Predictions of a model fitted to DFT:

crystal	space group	theory	optical absorption edge at 10 μm⁻¹ (direct transitions only) [eV]
C14H14N2Na2O5	Pc	ML-r2SCAN+rVV10 shifted to the HSE06 gap	3.84